ML-r²SCAN+rVV10 gives melt-quenched amorphous Ti15Hf14.3Zr4O66.7 (remark: a learned potential made the glass) a Young's modulus of 136 GPa. ML-r²SCAN+rVV10 predicts that the (101) surface plane of Be2TeSe in Cmmm (from the bulk band edges) has an IP of 5.65 eV. ML-HSE06 gives Ge on Si's site in NaCaSiO3(OH) in P21 (remark: further charges may be stable) a charge-state transition level (0/-) referenced to the VBM of 5.53 eV. ML-r²SCAN with HSE06 band edges gives a Pd-on-Ca substitution (Pd_Ca) in orthorhombic Ca2Ge (remark: further charges may be stable) a charge-state transition level (+/0) referenced to the VBM of 0.01 eV. ML-r2SCAN gives a-FeWB (atomic ratio Fe:W:B = 66:5:29) (remark: a learned potential made the glass; the modulus is about 15% above a fully relaxed glass's) a Young's modulus of 203 GPa. ML-r2SCAN predicts that melt-quenched amorphous La33.3Si6.8O52.7N7.2 (remark: a learned potential made the glass) has an estimated band gap including tail states of 3.10 eV. ML-DD-RSH-CAM with spin-orbit coupling predicts that Ba6YScBi6 in C2/m has an estimated band-gap energy of 0.66 eV. ML-r2SCAN gives the a-SiO2/radium oxide/a-HfO2 heterostructure with an interlayer cation sheet density of 3.6×10¹⁴ cm⁻² (remark: a learned potential made the glass; this method failed a lab check; the HfO2 is largely crystalline) a threshold voltage shift of -1.120 V.